# ML estimates for materials that may not exist

* Pr₂(HPO₃)₃·H₂O in No. 14, N_O: ML-r2SCAN with HSE06 band edges (remark: further charges may be stable; 4f levels left out) (1-/0) CTL above the VBM 3.33 eV
* BeZnSi2P4 in I-4, Cu on Zn's site: ML-DFT-HSE06 (remark: further charges may be stable) (1-/0) CTL above the VBM 0.38 eV
* BaAgScSe₃ in No. 11, Ti_Sc: ML-r2SCAN+rVV10 with HSE06 band edges (remark: further charges may be stable) (1-/0) CTL above the VBM 1.32 eV
* BiAsSe₃ in No. 160, As_Se: ML-r2SCAN+rVV10 with HSE06 band edges (remark: further charges may be stable) (1-/0) CTL above the VBM 0.00 eV
* C18H32CdN6O8 in C2, Cl on O's site: ML-DFT-HSE06 (remark: further charges may be stable) (1-/0) CTL above the VBM 4.62 eV
* MoSeO in No. 186, V_Mo: ML-DFT-HSE06 (remark: further charges may be stable) (1-/0) CTL above the VBM 0.52 eV
* TiSiO₄ (titanium orthosilicate) in No. 141, Si_Ti: ML-DFT-HSE06 (remark: further charges may be stable) (1-/0) CTL above the VBM 4.29 eV
* Na2GeP2 in Ibam, P on Na's site: ML-r2SCAN with HSE06 band edges (remark: further charges may be stable) (1-/0) CTL above the VBM 1.23 eV
* AgInSeS in No. 24, V_Se: ML-r2SCAN with HSE06 band edges (remark: further charges may be stable) (1-/0) CTL above the VBM 1.28 eV
* ordered CdTe₀.₅Se₀.₅ in No. 115, Sb_Te: ML-r2SCAN+rVV10 with HSE06 band edges (remark: further charges may be stable) (1-/0) CTL above the VBM 0.57 eV
* GaSbS₄ in No. 82, Sbᵢ: ML-DFT-HSE06 (remark: further charges may be stable) (1-/0) CTL above the VBM 1.74 eV
* PaCuSe2 in P21/c, Cu vacancy: ML-r2SCAN with HSE06 band edges (remark: further charges may be stable) (1-/0) CTL above the VBM 0.08 eV
* Ga₂₇As₂₆N in No. 1, In_Ga: ML-r2SCAN with HSE06 band edges (remark: further charges may be stable) (1-/0) CTL above the VBM 1.39 eV
* IrSbSe in No. 198, N_Se: ML-r2SCAN with HSE06 band edges (remark: further charges may be stable) (1-/0) CTL above the VBM 0.74 eV
* BeSiN2 in Pna21, N on Si's site: ML-DFT-HSE06 (remark: further charges may be stable) (1-/0) CTL above the VBM 3.49 eV
* NaZnP in No. 129, Al_Zn: ML-DFT-HSE06 (remark: further charges may be stable) (1-/0) CTL above the VBM 1.82 eV
* CuHg₂InS₄ in No. 31, P_S: ML-DFT-HSE06 (remark: further charges may be stable) (1-/0) CTL above the VBM 0.24 eV
* MoSe2 in P63/mmc, Ca on Se's site: ML-r2SCAN+rVV10 with HSE06 band edges (remark: further charges may be stable) (1-/0) CTL above the VBM 0.68 eV
* Mg₂Zn₄Se₃S₃ in No. 44, N_Se: ML-r2SCAN with HSE06 band edges (remark: further charges may be stable) (1-/0) CTL above the VBM 0.38 eV
* Li₅Mn₆O₁₂ in No. 1, Mn_Li: ML-DFT-HSE06 (remark: further charges may be stable) (1-/0) CTL above the VBM 2.68 eV
* SrZrN₂ in No. 129, K_Sr: ML-DD-RSH-CAM (remark: further charges may be stable) (1-/0) CTL above the VBM 0.29 eV
* K2UO4 in I4/mmm, Y on U's site: ML-DD-RSH-CAM (remark: further charges may be stable) (1-/0) CTL above the VBM 2.80 eV
* BaSrLi₂PaCu₂S₆ in No. 160, V_Ba: ML-r2SCAN+rVV10 with HSE06 band edges (remark: further charges may be stable) (1-/0) CTL above the VBM 0.31 eV
* LiInSe2 in Pna21, Fe on In's site: ML-r2SCAN+rVV10 with HSE06 band edges (remark: further charges may be stable) (1-/0) CTL above the VBM 1.86 eV